Surrogate-model predictions

Ag on Hf's site next to interstitial Na in HfSiO4 (space group I41/amd) was studied in ML-HSE06, where its binding energy (positive if they attract) (Fermi level at the conduction band's bottom) equals 0 eV.
Calcium at a molybdenum site paired with iodine substituting for sulfur in molybdenite (MoS2) (space group P63/mmc) was studied in ML-estimated HSE06, where its binding energy (positive if they attract) (Ca_Mo(-1) + I_S(+1) → Ca_Mo–I_S(0)) equals 0.81 eV.
Within ML-estimated HSE06, substitutional Ti on the C sublattice beside B at a C site in diamond (C) is found to have an energy released by the reaction B_C(-1) + Ti_C(0) → B_C–Ti_C(-1) of -0.91 eV.
Within ML-HSE06, Ta substituting for Zn immediately neighbouring C at a site normally held by S in zinc-blende ZnS is found to have an energy gain upon C_S(-2) + Ta_Zn(+1) → C_S–Ta_Zn(-1) of 1.53 eV.
The nearest-neighbour configuration of Pd occupying one Si site and Lu substituting for Si in diamond cubic Si (space group Fd-3m) was studied in ML-predicted HSE06, where its charge-neutral pair binding energy equals 1.27 eV.
Within surrogate HSE06, Ga on Zr's site next to Sc on Hf's site in HfZrO4 (space group Pc) (an ordered alloy) is found to have a binding energy (positive if they attract) (Fermi level at mid-gap) of -0.07 eV.
Within ML-estimated HSE06, the La_Al-Sn_Al complex in wurtzite AlN is found to have a pair binding energy at total charge +2 of -0.3 eV.
Within ML-predicted HSE06, Fe on Hf's site next to Nb on Hf's site in monoclinic HfO2 is found to have a fixed-charge binding energy for Fe_Hf(-2) + Nb_Hf(-1) → Fe_Hf–Nb_Hf(-3) of -0.33 eV.
Within estimated HSE06, an As atom occupying a La site next to a Mo_La substitution in hexagonal La2O3 is found to have a binding energy when E_F lies at mid-gap of 0.59 eV.
Within estimated HSE06, a complex of interstitial Cu and an interstitial K atom at nearest-neighbour separation in α-quartz SiO2 is found to have an energy lowering upon pairing, Cu_i(-1) + K_i(-1) → Cu_i–K_i(-2) of 0.01 eV.
The Ba_Ga-V_Ga pair in wurtzite GaN was studied in estimated HSE06, where its fixed-charge binding energy for Ba_Ga(-1) + v_Ga(-3) → Ba_Ga–v_Ga(-4) equals -0.21 eV.
An O vacancy beside a Sc atom occupying an O site in bixbyite Sc2O3 was studied in surrogate HSE06, where its binding energy with pair and constituents neutral equals 1.42 eV.
Within ML-predicted HSE06, a nearest-neighbor pair of Ge replacing a Si atom and Al substituting for Si in beta-SiC is found to have a charge-neutral pair binding energy of -0.05 eV.
Within estimated HSE06, C on Zr's site next to F on O's site in monoclinic ZrO2 is found to have a pair binding energy at total charge -1 of 0.96 eV.
Within ML-HSE06, C at a site normally held by P immediately neighbouring Ba substituting for In in zinc-blende InP (space group F-43m) is found to have a binding energy of the complex formed via Ba_In(+1) + C_P(-1) + h⁺ → Ba_In–C_P(+1) of 0.87 eV.
C on O's site next to interstitial Cl in alpha-Al2O3 (space group R-3c) was studied in ML-predicted HSE06, where its association energy for C_O(+6) + Cl_i(+1) → C_O–Cl_i(+7) equals -1.08 eV.